# A fitted model's guesses for possibly hypothetical materials (not calculations)

ML-r2SCAN+rVV10 with HSE06 band edges run on Fm-3m LiH(100) on a F-43m InAs(100) substrate, fit 2 finished: valence band lineup (LiH measured from InAs) = -1.56 eV
ML-r2SCAN+rVV10 with HSE06 band edges run on C2/m HgCdO2(100) on a P42/n Ag4SiO4(101) substrate finished: valence band lineup (HgCdO2 measured from Ag4SiO4) = -0.42 eV